Surrogate-model predictions

TiSi(110)/TmMg(100); ML-predicted r2SCAN+rVV10; ideal work of separation (W_sep): 2.86 J/m²
NbGa3(101)/SrZn2As2(0001); ML-predicted r2SCAN+rVV10 (remark: this method failed a lab check: work of separation); ideal work of separation (W_sep): 1.68 J/m²
LaInO3(100)/Sr2Ta2O7(010); ML-predicted r2SCAN+rVV10; ideal work of separation (W_sep): 1.16 J/m²
NiB(010)/Ir3Si4(100); ML-predicted r2SCAN+rVV10; ideal work of separation (W_sep): 2.86 J/m²